Surrogate-model predictions for real and hypothetical materials (not simulated directly).

According to ML-r2SCAN, SrCu2Al intermetallic (space group Pnma) has a density of 5.06 g cm⁻³. According to ML-r2SCAN+rVV10, BeAl2TeSe3 (space group P1) (temp. 300 K) has a 50% thermal conductivity accumulation frequency of 48.8 cm-1. According to ML-r2SCAN, Zn5Ga2Al intermetallic (space group Pbam) has an unscreened free-electron (Drude) plasma energy of 10.01 eV. At the ML-r2SCAN level, PdGaAl4 intermetallic (space group I41/amd) shows an ωp,max of 5.84 eV. At the ML-r2SCAN+rVV10 with HSE06 band edges level, P-3m1 HfS2(0001) on Fd-3m Si(100), fit 4 shows a CBO (film − the substrate) of -0.06 eV. According to ML-r2SCAN+U, CuCoO(PO4) (space group Pnma) has a vibrational energy at 0 K of 85 meV per atom. According to ML-r2SCAN, Lu(HMgO2)3 (space group P2/m) has an Eb (electron polaron) of 166 meV. At the ML-r2SCAN level, SrIr2Ga2 intermetallic (space group P4/nmm) shows an ωp,max of 4.19 eV. According to ML-r2SCAN, La2Pd2Ge2C (space group C2/m) has an unscreened free-electron (Drude) plasma energy of 3.40 eV. At the ML-r2SCAN level, Zn4B6O12S (space group I-43m) shows a maximum longitudinal piezoelectric voltage coefficient of 4 mV m/N. At the ML-r2SCAN+rVV10 level, RbMn3S4F2 (space group Cm) shows a spin polarization at the Fermi level of 100 %. At the ML-r2SCAN+rVV10 with HSE06 band edges level, Fm-3m NaBr(100) on P63mc ZnO(10-10) shows a CBO (film − the substrate) of 2.27 eV. According to ML-r2SCAN, ZnGaSn4Ge4 (zinc gallium tin germanide) (space group P-42m) has a Q_LSP (−ε′/ε″) at 633 nm of 0.03. According to ML-HSE06, C3H3Br2Mn2N3 (space group P63mc) has a predicted SOC-corrected band gap of 3.77 eV. According to ML-r2SCAN, SrZnSe2 (strontium zinc selenide) (space group R32) has a highest polar LO phonon frequency of 251 cm-1. According to ML-r2SCAN+U+rVV10 and HSE06, K3UAuBr9 (potassium uranium gold bromide) (space group P-421m) has a max. coupling kt² of 1.04 %. At the ML-r2SCAN level, BaAg3Ga4 intermetallic (space group P4/mmm) shows a R_min at the reflectivity dip of 61.0 %. According to ML-r2SCAN, Ca2Au2Sc3Ga intermetallic (space group Cm) has a Debye characteristic temperature of 242 K. At the ML-r2SCAN level, Ba3PtGe3 (space group C2/m) (remark: probably metallic, and in good metals electrons carry most of the heat) shows a κ_min of 0.379 W/(m·K). According to ML-r2SCAN, Sc3Pd2IrIn3 intermetallic (space group C2/c) has an average interband contribution to Im(ε) in the 800–2500 nm range of 34.2. According to ML-r2SCAN+U and HSE06, KHoNiWO6 (space group P21) has a refractive index of 2.02. According to ML-r2SCAN, AgGaO(SeO4) (space group C2/c) has a stiffness matrix element C33 of 180 GPa. According to ML-r2SCAN+rVV10, the Au(001)/rutile-structured MgF2(101) interface (remark: this method failed a lab check) has a Young's contact angle of 132 degrees. According to ML-HSE06 + SOC, In0.3125Ga0.6875As0.75Sb0.25/Zn0.6875Mg0.3125S0.5Te0.5 on InP(001) has a predicted band gap of the first layer of 0.498 eV. According to ML-r2SCAN+rVV10 and r2SCAN, SeI2O6 (space group C2/c) has a wavenumber of the most intense infrared band of 611 cm-1. At the ML-r2SCAN level, Ti6Ru5 intermetallic (space group Immm) shows a Pugh's ductility index (B/G) of 2.07. At the ML-r2SCAN level, Zr2TaOs5B2 (zirconium tantalum osmium boride) (space group P4/mbm) shows a 633 nm reflectance of 51.7 %. According to ML-r2SCAN, Ti8Ta2Rh intermetallic (space group C2/m) has a R_min at the reflectivity dip of 49.2 %. According to ML-r2SCAN, Pu4AlCrSi6Sn (space group Fdd2) has a magnetization M of 0.083 μ_B/atom. According to ML-r2SCAN+rVV10, KFe2F7 (potassium iron fluoride) (space group P1) has an effective mass of electrons along the crystallographic c axis of 27.5 m_e. At the ML-r2SCAN level, GaW2 intermetallic (space group Cmcm) shows an ωp,max of 5.82 eV. According to ML-r2SCAN, In3Sn3Ir5 (space group Immm) has a longitudinal sound velocity vL of 4.29 km/s.